| Formula | Symmetry | System | Theory | Remark | Result |
|---|---|---|---|---|---|
| Ti₂CaSrO₆ | P-1 | - | ML-r2SCAN+rVV10 | - | modulus of rigidity 50 GPa |
| Rh₇Ru₄Co₃Cr₃ | P-4m2 | - | ML-r2SCAN | - | Drude plasma frequency 4.3 eV |
| TaSnInO₆ | P4₂nm | (110)-oriented surface, from the bulk band edges | ML-HSE06 | - | ionisation energy 8.7 eV |
| Ga₃Ir₂Y | Cmcm | - | ML-PBEsol | - | ρ(300 K) 33 uOhm cm |
| amorphous Hf₀.₇Ti₀.₃O₁.₂₂N₀.₅₂ deposited on single-layer WSe₂ | - | - | ML-r2SCAN with hybrid band edges | a learned potential made the glass; this method failed a lab check | Ec(insulator) - Ec(semiconductor) 0.6 eV |
| TaRhP | Pnma | Rh and Ta on each other's sites, charge: 0 | ML-r2SCAN | - | E_f (close antisite pair) 1.6 eV |
| Li₂Rb₂SiO₄ | P-1 | - | ML-r2SCAN | - | hole effective mass mh* 7 m0 |
| Rh₂CuInFr₈Cl₁₈ | Fm-3m | - | ML-r2SCAN+rVV10 | - | hole effective mass mh* 6 m0 |
| Ge₃₀H₃₀HgP₄ | P-1 | - | ML-r2SCAN+rVV10 | - | hole effective mass mh* 1.4 m0 |
| CsCl-type SmRh(110)/trigonal HfS₂(0001) | - | - | ML-r2SCAN+rVV10 | this method failed a lab check | work per unit area to separate the interface into two free surfaces 1.4 J/m2 |
| PaNaF₆ | R-3 | - | ML-r2SCAN | without LO-TO splitting | ω_max(Γ) 595 cm⁻¹ |
| La4NbN5 | I4 | (001) surface | ML-r2SCAN | - | work function Φ 1.9 eV |
| interface between V₃Pt and N-terminated diamond(100) | - | - | ML-r2SCAN with HSE06 band edges | this method failed a lab check | φBn 3.3 eV |
| InCuRhTi | F-43m | - | ML-r2SCAN | - | estimated bandgap 0.0 eV |
| PdRb₂FrF₅ | P4/mbm | - | ML-r2SCAN | without LO-TO splitting | ω_max(Γ) 541 cm⁻¹ |
| MgPb₂Br₆ | R-3 | - | ML-r2SCAN+U+rVV10 | - | effective mass of electrons 0.8 m0 |